Surrogate-model predictions

ML-r²SCAN+U run on Ba3Ru2O7 (barium ruthenium oxide) (Cmc2_1, orthorhombic), V_O^0, O-rich finished: E_f = 3.50 eV
ML-r2SCAN run on Al5F2N3Th10 (Cmcm, orthorhombic), V_Th^0, Th-rich finished: E_f = 2.09 eV